Predictions of a model fitted to DFT for materials that may not exist

Q: What does ML-r²SCAN+rVV10 give for amorphous Ga51Mo49 oxynitride with 50% N (remark: a learned potential made the glass)?
A: The density is 5.55 g/cm³.

Q: What does ML-r²SCAN+rVV10 give for amorphous (SnO₂)₀.₄₈₁(ZnO)₀.₄₂₆(Ga₂O₃)₀.₀₆₆(In₂O₃)₀.₀₂₇ (remark: a learned potential made the glass)?
A: The density is 6.20 g/cm³.

Task: estimate the ML-r²SCAN+rVV10 result for amorphous Y40Sb41Ti19 (remark: a learned potential made the glass).
Answer: density 5.58 g/cm³

Q: What does ML-r²SCAN+rVV10 give for amorphous (P₂O₅)₀.₃₈(Al₂O₃)₀.₂₇₃(SiO₂)₀.₃₄₇ (remark: a learned potential made the glass)?
A: The density is 2.43 g/cm³.